# Neural-network predictions for real and hypothetical materials (not simulated directly)

MgZr(AsO$_{4}$)$_{2}$·4H$_{2}$O [P$\bar{1}$]; ML-HSE06; estimated band gap E$_{g}$ 6.2 eV
YbCl$_{2}$ [Pbca]; ML-DD-RSH-CAM; estimated band gap E$_{g}$ 4.8 eV
Sr$_{3}$HfO$_{5}$ [P4/mbm]; ML-HSE06; estimated band gap E$_{g}$ 4.6 eV
Y$_{2}$Sc$_{2}$NbBiO$_{9}$ [R$\bar{3}$]; ML-r²SCAN; hole mass 5 m0
Mg$_{2}$GeTe$_{4}$ [I$\bar{4}$2m], (101) surface; ML-r²SCAN+rVV10; ionization potential 5.6 eV
Ba$_{2}$CaB$_{2}$Se$_{6}$ [C2/m], at a temperature of 300 K; ML-r²SCAN; isotope-pure lattice thermal conductivity (LTC) 0.9 W/(m·K)
Mn2ZnN [P63/mmc]; ML-r²SCAN; modulus of rigidity 80 GPa
P solute in Pd at 550 K; ML-r²SCAN; grain boundary segregation free energy -1.3 eV
ordered V$_{4}$Si$_{0.5}$Ge$_{0.5}$N$_{3}$ [Pmna]; ML-r²SCAN; ħω_p 2.5 eV
HfTiO4 [I41/a]; ML-PBE0; high-frequency relative permittivity 4.8
Ba$_{10}$YRh$_{3}$O$_{4}$ [P2/m]; ML-r²SCAN; modulus of rigidity 11 GPa
YMoN$_{3}$ [P2$_{1}$/m], neutral N vacancy ($\mathrm{V_{N}}$), N-rich regime; ML-r²SCAN; formation energy E$_{f}$ 1.8 eV